Surrogate-model predictions

Compound & Space group & System & Method & Remark & Result \\
\hline
baddeleyite-type HfO2 & - & Al_{Hf}–Ni_{i} complex & ML-predicted hybrid DFT (HSE06) & shallow levels aren't counted & (0/−) acceptor level above the valence band 3.64 eV \\
CSi & F-43m & migration of the Zn_{C}–V_{C} pair, 3C, q = 0 & surrogate DFT (r2SCAN) & - & migration barrier 5.7 eV \\
zirconium oxide ZrO2 & P42/nmc & migration of the La interstitial, tetragonal, q = +3 & ML-estimated DFT (r2SCAN) & - & migration barrier 2.88 eV \\
alpha-Al2O3 & - & In_{Al}–Y_{Al} complex & surrogate hybrid DFT (HSE06) & - & association energy (positive = bound) for Fermi energy at the valence band edge -0.06 eV \\